Surrogate-model predictions

ML-predicted HSE06 run on monoclinic HfO2, K_Hf-N_O complex finished: energy released by the reaction K_Hf(0) + N_O(+4) → K_Hf–N_O(+4) = 3.17 eV